Machine-learning estimates for possibly hypothetical materials (not first-principles results)

At the ML-r2SCAN+U level, RbBaRaBiO5 (space group P21/c) shows an elastic constant C33 of 111 GPa.

According to ML-r2SCAN+rVV10, tetragonal SnO2(100) covered by monoclinic Ga2O3(100) has an interface dipole barrier of -0.77 eV.

At the ML-DFT (r2SCAN) level, Ca4Mg2Nb2Ag9SbO18 (space group No. 1) shows a highest longitudinal-optic mode frequency at the Brillouin zone centre of 755 cm⁻¹.

At the ML-DFT (r2SCAN) level, LaPdSi4 (space group Cmcm) shows an estimated band gap with SOC of 0.00 eV.